Surrogate-model predictions

SiC, vacancy-assisted Ni on Si sites (with V_Si) with charge +1, 3C; ML-predicted r2SCAN; energy barrier for diffusion (excluding formation) 4.97 eV
wurtzite BeO, complex of substitutional F on the O sublattice and Se in place of one O atom; estimated HSE06; stabilization energy of the pair in F_O(-3) + Se_O(0) → F_O–Se_O(-3) 1.22 eV
bulk 2H-WS2, nearest-neighbour pair of Mg on the W sublattice and a single Be interstitial; estimated HSE06; pair binding energy for a Fermi level at the conduction band's bottom 1.77 eV
bixbyite In2O3 (Ia-3), vacancy left by a missing In atom adjacent to substitutional Zn on the In site; estimated HSE06; binding energy for E_F pinned at the host's own trapped hole's level 0.91 eV